These calculated values have been blurred a little, so none is exact

approximate HSE06 predicts that the Si_N substitutional defect as a nearest neighbour of a single B atom replacing Si in β-Si3N4 (space group P63/m) (remark: B_Si–Si_N can rearrange into a lower defect) has a thermodynamic +2/+1 level above the valence band of 1.08 eV.
approximate HSE06 gives a Cd atom occupying a Ga site next to Cd substituting for Ga in wurtzite GaN a transition level above valence band (-1/-2) of 1.48 eV.
approximate HSE06 predicts that Al on Ti's site next to a vacancy of O in rutile (TiO2) (remark: sensitive to the host's soft mode) has a ε(+2/+1) referenced to the valence band edge of 0.79 eV.
approximate HSE06 gives Al on C's site next to Sn on C's site in diamond (C) a thermodynamic charge transition level (0/-1) from the valence band of 3.59 eV.
approximate HSE06 gives the N_O-Si_Hf pair in HfSiO4 (space group I41/amd) (remark: N_O–Si_Hf(+5) may not be converged; N_O–Si_Hf(+4) may not be converged) a transition level above valence band (+5/+4) of 0.62 eV.
approximate HSE06 gives a vacancy of P next to interstitial H in zinc-blende GaP (remark: v_P–H_i can rearrange into a lower defect) a (+2/0) level measured from the valence band maximum of 0.67 eV.
approximate HSE06 gives an empty C lattice site paired with one N atom in place of a host C atom at nearest-neighbour distance in 3C-SiC a position of the 0/-1 level above the VBM of 1.87 eV.
approximate HSE06 predicts that the In-on-Ga substitution directly beside the O_As substitutional defect in ZB GaAs has a location of ε(+1/-1) above the valence band edge of 0.4 eV.
approximate HSE06 gives a nearest-neighbor pair of Se substituting for Si and a Ga_Si substitution in silicon (remark: at or just beyond a band edge in HSE06) a 0/-1 thermodynamic level (from VBM) of 1.18 eV.
approximate HSE06 gives Zr substituting for Al beside substitutional C on the O sublattice in α-Al2O3 (space group R-3c) a ε(+1/0) referenced to the valence band edge of 2.98 eV.
approximate HSE06 gives a complex of a B_Al substitution and a V_N vacancy in wurtzite AlN (space group P63mc) (remark: B_Al–v_N can rearrange into a lower defect) a thermodynamic charge transition level (+3/+2) from the valence band of 1.36 eV.
approximate HSE06 gives a N_O substitution paired with Y at a Zr site in HfZrO4 (space group Pc) (an ordered alloy) a location of ε(+1/0) above the valence band edge of 1.98 eV.
approximate HSE06 predicts that substitutional N on the O sublattice next to Y on the Ge site in α-quartz GeO2 (remark: N_O–Y_Ge can rearrange into a lower defect) has a thermodynamic -1/-2 level above the valence band of 3.2 eV.
approximate HSE06 predicts that a vacant B site in bulk hexagonal BN (remark: v_B(-3) may not be converged; v_B can rearrange into a lower defect) has a -2/-3 level, VBM-referenced of 4.84 eV.
approximate HSE06 gives Si occupying one Zr site in the first coordination shell of Si substituting for Zr in monoclinic ZrO2 (remark: some electrons of Si_Zr–Si_Zr(-2) may be the host's own) a transition level above valence band (0/-2) of 4.81 eV.
approximate HSE06 gives a calcium vacancy beside a sodium atom occupying a calcium site in fluorite CaF2 (remark: Na_Ca–v_Ca(-3) may not be converged) a transition level above valence band (-2/-3) of 2.84 eV.
approximate HSE06 predicts that P replacing an In atom next to P substituting for In in zinc-blende InP has a 0/-2 level, VBM-referenced of 0.83 eV.
approximate HSE06 gives the C_O-V_O pair in monoclinic HfO2 a thermodynamic 0/-1 level above the valence band of 4.15 eV.
approximate HSE06 predicts that the Te monovacancy next to a vacancy on the Te sublattice in zinc-blende CdTe (space group F-43m) has an energy of the +2/0 transition above the valence band top of 1.07 eV.
approximate HSE06 predicts that Zr on the Ga sublattice next to Be occupying one Ga site in β-Ga2O3 has a +1/0 ionization level above the VBM of 0.95 eV.
approximate HSE06 predicts that C substituting for Si immediately neighbouring substitutional F on the O site in α-quartz SiO2 has a +1/0 charge-state transition energy above the VBM of 5.4 eV.
approximate HSE06 gives a V_Mo vacancy beside Ti on the Mo site in 2H-MoS2 (space group P63/mmc) a position of the -1/-2 level above the VBM of 0.16 eV.
approximate HSE06 predicts that the V_Ge-F_i complex in zinc-blende SiGe (space group F-43m) (an ordered alloy) (remark: v_Ge–F_i can rearrange into a lower defect) has a position of the -1/-2 level above the VBM of 1.01 eV.
approximate HSE06 predicts that the first-neighbour pair formed by F at a site normally held by O and the N_O substitutional defect in hexagonal La2O3 has a ε(0/-2) referenced to the valence band edge of 5.22 eV.
approximate HSE06 gives the first-neighbour pair formed by a vacancy on the Se sublattice and the W monovacancy in 2H-WSe2 (space group P63/mmc) (remark: a lower state of v_Se–v_W(-1) may be missing; the host may rearrange around v_Se–v_W(-2)) a transition level above valence band (-1/-2) of 1.04 eV.
approximate HSE06 gives substitutional Ti on the Mg site adjacent to B at a site normally held by Mg in periclase (MgO) (remark: B_Mg–Ti_Mg(-2) has rearranged away from the named sites; the host may rearrange around B_Mg–Ti_Mg(-2); some electrons of B_Mg–Ti_Mg(-2) may be the host's own; B_Mg–Ti_Mg can rearrange into a lower defect) a transition level for -1/-2 relative to the VBM of 5.94 eV.
approximate HSE06 gives the nearest-neighbour pair of substitutional N on the O site and Ge occupying one In site in bixbyite In2O3 (remark: the host may rearrange around Ge_In–N_O(+5); Ge_In–N_O(+5) may not be converged) a thermodynamic +5/+3 level above the valence band of 0.76 eV.
approximate HSE06 predicts that C on Ge's site next to interstitial Li in germanium (remark: the host may rearrange around C_Ge–Li_i(-1); at or just beyond a band edge in HSE06) has a location of ε(+1/-1) above the valence band edge of 0.55 eV.
approximate HSE06 gives a complex of Mo in place of one W atom and N in place of one S atom in 2H-WS2 a transition level above valence band (0/-1) of 0.61 eV.
approximate HSE06 gives the 1NN complex of Ca occupying one La site with a single La vacancy in rhombohedral LaAlO3 (remark: the host may rearrange around Ca_La–v_La(0); Ca_La–v_La(-4) may not be converged) a ε(0/-4) referenced to the valence band edge of 0.74 eV.